Estimated by a model fitted to DFT

Crystal	Symmetry	System	Functional	Result
CaF2 (calcium fluoride)	#225	zirconium-vacancy pair (Zr_Ca–V_F)	ML-estimated HSE06 hybrid DFT	pairing energy for Zr_Ca^{0} + V_F^{0} ⇌ (Zr_Ca-V_F)^{0} (energy cost of separating the pair) 0.87 eV
rhombohedral LaAlO3	R-3c	P on La's site next to interstitial K	ML-estimated HSE06 hybrid DFT	pairing energy for p-type limit, EF = Ev (energy cost of separating the pair) 0.24 eV
theta-aluminum oxide	-	germanium-iron pair (Ge_Al–Fe_i)	surrogate HSE06 hybrid DFT	pairing energy for EF = Ev + Eg/2 (energy cost of separating the pair) -0.58 eV
2H-WS2	P63/mmc	Nb on W's site next to Ta on W's site	ML-predicted HSE06 hybrid DFT	pairing energy for Nb_W^{-} + Ta_W^{-} + h⁺ ⇌ (Nb_W-Ta_W)^{-} (energy cost of separating the pair) -0.29 eV